Estimates for ideal, clean interfaces

hexagonal Sc5Si3(10-10)/hexagonal Pt2Si3(10-10) junction
functional: ML-r2SCAN+rVV10
work of separation W_sep: 3.1 J/m2